Surrogate-model predictions

We ran ML-predicted r²SCAN+rVV10 on InAs (110) (F-43m)/BN (110) (F-43m) and found that its work of separation (WoS) is 0.46 J/m².
When AlB2 (10-11) (P6/mmm)/Zr3Te (101) (I-4) is calculated with ML-predicted r²SCAN+rVV10, the work of separation (WoS) is 2.54 J/m².